Machine-learning estimates for possibly hypothetical materials (not simulated directly):

Task: estimate the ML-r2SCAN result for a-N₃₁Zr₆₉ (remark: a learned potential made the glass).
Answer: mean coordination number (MCN) 10.6

Task: estimate the ML-r2SCAN+rVV10 result for a-Ge₂₆Se₂₇Si₁₅Te₃₂ (remark: a learned potential made the glass).
Answer: mean coordination number (MCN) 2.8

Task: estimate the ML-r2SCAN+rVV10 result for a-Sb₈Se₆Te₈₆ (remark: a learned potential made the glass).
Answer: mean coordination number (MCN) 2.4

Task: estimate the ML-r2SCAN+rVV10 result for a-Ge₂₃S₅₂Te₂₅ (remark: a learned potential made the glass).
Answer: mean coordination number (MCN) 2.5

Task: estimate the ML-r2SCAN+rVV10 result for amorphous Ga15As32S53 (remark: a learned potential made the glass).
Answer: mean coordination number (MCN) 2.7

Q: What does ML-r2SCAN+rVV10 give for a-As₃₆Ga₆Se₅₀Te₈ (remark: a learned potential made the glass)?
A: The mean coordination number (MCN) is 2.5.

Task: estimate the ML-r2SCAN result for amorphous Ti49Ni38Fe13 (remark: a learned potential made the glass).
Answer: mean coordination number (MCN) 12.4

Task: estimate the ML-r2SCAN+rVV10 result for a-C₀.₅₈B₀.₃₈Si₀.₀₄ (3.052 g/cc) (remark: a learned potential made the glass; the potential biases the coordination).
Answer: mean coordination number (MCN) 4.2

Task: estimate the ML-r2SCAN+rVV10 result for a-Ag₆₀Ga₃Se₉Te₂₈ (remark: a learned potential made the glass).
Answer: mean coordination number (MCN) 6.3

Q: What does ML-r2SCAN+rVV10 give for a-Si–C–H (45 at.% Si, 22 at.% C and 33 at.% H, 2.307 g/cc) (remark: a learned potential made the glass; the potential biases the coordination)?
A: The mean coordination number (MCN) is 4.0.

Task: estimate the ML-r2SCAN result for amorphous B₅Co₂₈Fe₅₆Ta₁₁ alloy (remark: a learned potential made the glass).
Answer: mean coordination number (MCN) 12.6

Q: What does ML-r2SCAN+rVV10 give for a-Ge₃₀In₆S₂₀Se₄₄ (remark: a learned potential made the glass)?
A: The mean coordination number (MCN) is 2.8.

Q: What does ML-r2SCAN+rVV10 give for a-Ge₂₁Se₁₆Te₆₃ (remark: a learned potential made the glass)?
A: The mean coordination number (MCN) is 2.5.

Task: estimate the ML-r2SCAN+rVV10 result for a-C₈H₁₉O₇₃ (1.928 g/cc) (remark: a learned potential made the glass; the potential biases the coordination).
Answer: mean coordination number (MCN) 3.9

Task: estimate the ML-r2SCAN result for amorphous Ca₂₁Fe₆₃Mo₁₆ alloy (remark: a learned potential made the glass).
Answer: mean coordination number (MCN) 12.0

Task: estimate the ML-r2SCAN result for amorphous B₁₃Fe₈₃Ge₄ alloy (remark: a learned potential made the glass).
Answer: mean coordination number (MCN) 12.3

Q: What does ML-r2SCAN give for amorphous Cu₆₈Hf₃₂ alloy (remark: a learned potential made the glass)?
A: The mean coordination number (MCN) is 12.0.

Q: What does ML-r2SCAN+rVV10 give for a-As₁₁Ge₇Se₆₇Ti₁₅ (remark: a learned potential made the glass)?
A: The mean coordination number (MCN) is 3.0.

Task: estimate the ML-r2SCAN+rVV10 result for a-Nb₂₁Sb₅₈Se₁₀Zr₁₁ (remark: a learned potential made the glass).
Answer: mean coordination number (MCN) 6.4

Q: What does ML-r2SCAN+rVV10 give for a-Ag₂₂Se₅Te₇₃ (remark: a learned potential made the glass)?
A: The mean coordination number (MCN) is 3.6.

Q: What does ML-r2SCAN+rVV10 give for a-Ge₉Sb₅Se₈₆ (remark: a learned potential made the glass)?
A: The mean coordination number (MCN) is 2.2.

Task: estimate the ML-r2SCAN+rVV10 result for a-Ag₉As₄₃S₄₈ (remark: a learned potential made the glass).
Answer: mean coordination number (MCN) 2.8

Task: estimate the ML-r2SCAN+rVV10 result for a-B₃₂N₃₅Ni₂₄Ti₉ (2.542 g/cc) (remark: a learned potential made the glass; the potential biases the coordination).
Answer: mean coordination number (MCN) 4.6

Q: What does ML-r2SCAN give for amorphous Fe59Ir14B12Si15 (remark: a learned potential made the glass)?
A: The mean coordination number (MCN) is 12.0.

Q: What does ML-r2SCAN give for amorphous Fe45Ta27Sc20B8 (remark: a learned potential made the glass)?
A: The mean coordination number (MCN) is 12.1.

Q: What does ML-r2SCAN+rVV10 give for a-S₂₄Si₁₂Te₅₅W₉ (remark: a learned potential made the glass)?
A: The mean coordination number (MCN) is 2.9.

Task: estimate the ML-r2SCAN result for amorphous P₁₀Si₉W₈₁ alloy (remark: a learned potential made the glass).
Answer: mean coordination number (MCN) 12.3

Task: estimate the ML-r2SCAN result for amorphous Ga₄₉Mo₅₁ alloy (remark: a learned potential made the glass).
Answer: mean coordination number (MCN) 11.4

Task: estimate the ML-r2SCAN+rVV10 result for amorphous Ge15As15Se55Te15 (remark: a learned potential made the glass).
Answer: mean coordination number (MCN) 2.4

Q: What does ML-r2SCAN+rVV10 give for a-Sb₇₀Se₁₇Te₁₃ (remark: a learned potential made the glass)?
A: The mean coordination number (MCN) is 2.9.

Task: estimate the ML-r2SCAN result for amorphous Fe₃₄Ga₂₂Ni₄₄ alloy (remark: a learned potential made the glass).
Answer: mean coordination number (MCN) 12.3

Task: estimate the ML-r2SCAN+rVV10 result for a-As₆In₃₀Te₆₄ (remark: a learned potential made the glass).
Answer: mean coordination number (MCN) 3.2